Estimates for ideal, clean interfaces

face-centered cubic Pd(110) grown on cubic AuZn(111) by estimated r2SCAN+rVV10 => work of separation 3.9 J m⁻²
corundum-structured Ga2O3(11−20) with a NiAl(110) overlayer by estimated r2SCAN+rVV10 (remark: this method failed a lab check: a work of adhesion's change between two substrates) => work of separation 1.6 J m⁻²